Estimated by a model fitted to DFT

At the ML-predicted r2SCAN+rVV10 level, the tetragonal NbIr (100)/cubic RbF (100) interface (remark: this method failed a lab check: work of separation) shows a work of separation W$_{sep}$ of 0.77 J/m².
At the ML-predicted r2SCAN+rVV10 level, the orthorhombic PtGe$_2$ (010)/orthorhombic W$_2$C (111) interface shows a work of separation W$_{sep}$ of 3.19 J/m².
According to ML-predicted r2SCAN+rVV10, the cubic Ir$_3$Ge$_7$ (110)/orthorhombic Cu$_2$GeTe$_3$ (121) interface has a work of separation W$_{sep}$ of 1.46 J/m².
According to ML-predicted r2SCAN+rVV10, Pnnm RuP2(010) on R-3 MgPdF6(0001) has a work of separation W$_{sep}$ of 2.48 J/m².
According to ML-predicted r2SCAN+rVV10, the rhombohedral IrF$_3$ (01$\bar{1}$2)/trigonal AlPO$_4$ (10$\bar{1}$0) interface has a work of separation W$_{sep}$ of 1.57 J/m².
According to ML-predicted r2SCAN+rVV10, the tetragonal ZrS (001)/orthorhombic Sr$_3$Sn$_2$O$_7$ (100) interface (remark: this method failed a lab check: work of separation) has a work of separation W$_{sep}$ of 0.63 J/m².
According to ML-predicted r2SCAN+rVV10, P63/mmc Ti(0001) on Fm-3m TiN(100) has a work of separation W$_{sep}$ of 3.38 J/m².
According to ML-predicted r2SCAN+rVV10, the tetragonal BaO$_2$ (110)/monoclinic HgCdO$_2$ (100) interface has a work of separation W$_{sep}$ of 0.63 J/m².
According to ML-predicted r2SCAN+rVV10, the cubic ErNiSb (110)/tetragonal NiF$_2$ (100) interface has a work of separation W$_{sep}$ of 1.19 J/m².
According to ML-predicted r2SCAN+rVV10, the orthorhombic ZrGe$_2$ (021)/orthorhombic GdGaO$_3$ (100) interface (remark: this method failed a lab check: work of separation) has a work of separation W$_{sep}$ of 0.84 J/m².
At the ML-predicted r2SCAN+rVV10 level, the cubic LuIr$_2$ (100)/orthorhombic YSi (010) interface shows a work of separation W$_{sep}$ of 2.99 J/m².
At the ML-predicted r2SCAN+rVV10 level, the tetragonal In (110)/cubic ZnTe (100) interface (remark: this method failed a lab check: work of separation) shows a work of separation W$_{sep}$ of 0.65 J/m².
At the ML-predicted r2SCAN+rVV10 level, the cubic GaP (111)B/trigonal ZrS$_2$ (0001) interface shows a work of separation W$_{sep}$ of 0.53 J/m².
At the ML-predicted r2SCAN+rVV10 level, the monoclinic Ta$_2$Se$_3$ (10$\bar{1}$)/cubic Rh$_2$P (111) interface shows a work of separation W$_{sep}$ of 1.07 J/m².
According to ML-predicted r2SCAN+rVV10, the hexagonal Mg (0001)/4H SiC (0001)B interface (remark: this method failed a lab check: work of separation) has a work of separation W$_{sep}$ of 2.97 J/m².
According to ML-predicted r2SCAN+rVV10, the hexagonal Nb$_4$AlC$_3$ (0001)/tetragonal Mo$_5$Si$_3$ (101) interface has a work of separation W$_{sep}$ of 4.42 J/m².
At the ML-predicted r2SCAN+rVV10 level, the orthorhombic BaBr$_2$ (001)/orthorhombic Zn$_2$PN$_3$ (100) interface shows a work of separation W$_{sep}$ of 0.54 J/m².
At the ML-predicted r2SCAN+rVV10 level, the cubic Mo$_3$Ge (100)/cubic Ag (111) interface shows a work of separation W$_{sep}$ of 2.49 J/m².
According to ML-predicted r2SCAN+rVV10, the orthorhombic CrB (111)/tetragonal Mo$_5$Si$_3$ (110) interface has a work of separation W$_{sep}$ of 4.69 J/m².
At the ML-predicted r2SCAN+rVV10 level, the orthorhombic Y$_3$Ge$_5$ (010)/cubic NbO (100) interface shows a work of separation W$_{sep}$ of 2.51 J/m².
According to ML-predicted r2SCAN+rVV10, Cmcm TiSi2(010) on P4/nmm NdOCl(001) (remark: this method failed a lab check: work of separation) has a work of separation W$_{sep}$ of 0.64 J/m².
At the ML-predicted r2SCAN+rVV10 level, the cubic RuAl (100)/rhombohedral Bi$_4$Se$_3$ (0001) interface shows a work of separation W$_{sep}$ of 3.08 J/m².
According to ML-predicted r2SCAN+rVV10, Im-3m V(110) on Pca21 ZrO2(100) (remark: this method failed a lab check: work of separation) has a work of separation W$_{sep}$ of 2.92 J/m².
According to ML-predicted r2SCAN+rVV10, the cubic Ir (110)/tetragonal CaHI (001) interface (remark: this method failed a lab check: work of separation) has a work of separation W$_{sep}$ of 0.74 J/m².
According to ML-predicted r2SCAN+rVV10, the hexagonal V$_2$AlC (10$\bar{1}$0)/orthorhombic Ba$_2$ZnSb$_2$ (110) interface (remark: this method failed a lab check: work of separation) has a work of separation W$_{sep}$ of 1.04 J/m².
At the ML-predicted r2SCAN+rVV10 level, the hexagonal Ti$_2$AlN (0001)/tetragonal AgGaSe$_2$ (103) interface (remark: this method failed a lab check: work of separation) shows a work of separation W$_{sep}$ of 3.2 J/m².
According to ML-predicted r2SCAN+rVV10, the orthorhombic Sc$_2$S$_3$ (001)/tetragonal LaCuOSe (101) interface has a work of separation W$_{sep}$ of 0.86 J/m².
According to ML-predicted r2SCAN+rVV10, the cubic TiRe (100)/tetragonal CuInS$_2$ (110) interface (remark: this method failed a lab check: work of separation) has a work of separation W$_{sep}$ of 2.7 J/m².
According to ML-predicted r2SCAN+rVV10, P6/mmm SrAg5(10-10) on R-3m NaTmS2(10-14) (remark: this method failed a lab check: work of separation) has a work of separation W$_{sep}$ of 1.14 J/m².
At the ML-predicted r2SCAN+rVV10 level, the cubic CsAu (110)/trigonal La$_2$O$_3$ (0001) interface shows a work of separation W$_{sep}$ of 0.46 J/m².
According to ML-predicted r2SCAN+rVV10, the orthorhombic ZrPtGe (100)/W (111) (Im$\bar{3}$m) interface has a work of separation W$_{sep}$ of 4.17 J/m².
At the ML-predicted r2SCAN+rVV10 level, the cubic PdAs$_2$ (110)/orthorhombic PdGe (101) interface shows a work of separation W$_{sep}$ of 1.67 J/m².